formula & space group & system & functional & remark & result \\
\hline
monolayer Sb2Te3 on Pb(110) & - & - & ML-r2SCAN+rVV10 & - & unrelaxed work of separation 0.47 J/m² \\
Gd$_{2}$Y$_{2}$O$_{4}$TeF$_{2}$ & R32, No. 155 & - & ML-DFT (r2SCAN) & - & mean electron mass 3.1 electron masses \\
Cu2HgSiTe3S & Cm & P on Si's site & ML-hybrid DFT (HSE06) & further charges may be stable & transition level above valence band (0/-1) 0.77 eV \\
neptunium monotelluride & P$\bar{6}$m2, No. 187 & - & ML-r2SCAN+rVV10 & - & bulk modulus 61 GPa \\
Sr$_{2}$AuGe$_{2}$ & C2/m, No. 12 & - & ML-DFT (r2SCAN) & - & bulk modulus 50.2 GPa \\
Ba$_{4}$ZrAs$_{4}$ & P4$_{2}$/nmc, No. 137 & - & ML-r2SCAN+rVV10 & without LO-TO splitting & top optical phonon 263 cm⁻¹ \\
In0.5Ga0.5As/InAs0.1875P0.8125 on GaAs(001) & - & - & ML-HSE06 + spin-orbit coupling & this method failed a lab check & hole barrier from the first layer into the second 0.32 eV \\
Sr$_{3}$AgO$_{4}$ & Pm$\bar{3}$m, No. 221 & - & ML-DFT (r2SCAN) & - & plasma frequency 2.99 eV \\